Surrogate-model predictions:

We ran ML-r²SCAN on a dilute Ru solute in Cr (Im-3m) and found that its ΔH_sol (elemental solute reference) is 0.41 eV. We ran ML-r²SCAN on a dilute Zn solute in Rh and found that its ΔH_sol (elemental solute reference) is -0.59 eV. When a dilute Pd solute in omega-phase Ti is calculated with ML-r²SCAN, the ΔH_sol (elemental solute reference) is -0.77 eV. When a dilute Bi solute in W is calculated with ML-r²SCAN, the ΔH_sol (elemental solute reference) is 3.99 eV. We ran ML-r²SCAN on a dilute Mg solute in Au and found that its ΔH_sol (elemental solute reference) is -1.63 eV. When a dilute Cr solute in Ir (Fm-3m) is calculated with ML-r²SCAN, the ΔH_sol (elemental solute reference) is -0.88 eV.